ML estimates (not first-principles results):

With ML-r2SCAN+rVV10, we obtain for the (001) surface of Cd2SnSe4 (I-42m) (from the bulk band edges) an ionization potential of 5.7 eV.
With ML-r2SCAN+rVV10 with HSE06 band edges, we obtain for a niobium diboride (11-20) contact to cadmium fluoride (111) (remark: this method failed a lab check) an n-type SBH of 0.3 eV.
With ML-r²SCAN, we obtain for MoIr/gallium nitride (000-1) an interfacial energy of 2.1 J m-2.
Calculations on ReF4 (P1) with ML-HSE yield a predicted band gap Eg of 2.9 eV.
With ML-r2SCAN with HSE06 band edges, we obtain for IrSn2 on BAs(001) (remark: this method failed a lab check) an n-type SBH of 1.4 eV.
With ML-r²SCAN, we obtain for Mn2ZnLa2O8 (P-4m2) an electronic contribution to the dielectric constant of 5.7.
Calculations on Zr3In/aluminum phosphide (110) with ML-r2SCAN with HSE06 band edges (remark: this method failed a lab check) yield an n-type SBH of 0.4 eV.
With ML-r2SCAN+rVV10, we obtain for AcRbS2 (R-3m) (remark: without LO-TO splitting) a maximum zone-center phonon frequency (no LO-TO splitting) of 240 cm⁻¹.
With ML-HSE, we obtain for CsAl3Sb2Te2 (I-4m2) an electronic contribution to the dielectric constant of 7.6.
Calculations on glassy magnesium silicon tantalum aluminum oxide (Mg0.4Si0.37Ta0.12Al0.11O1.605) with an ML model of a learned potential yield a dens. of 3.5 g/cm^3.
Calculations on AlAs0.75Sb0.25/In0.75Al0.25P on InP(001) with ML-HSE06 + spin-orbit coupling (remark: this method failed a lab check) yield a hole barrier from AlAs0.75Sb0.25 into In0.75Al0.25P of 0.4 eV.
With ML-r2SCAN+rVV10 with HSE06 band edges, we obtain for the Ho2O2Se(0001)/tin diselenide (0001) interface (remark: 4f levels left out) a hole barrier from Ho2O2Se into SnSe2 of 1.0 eV.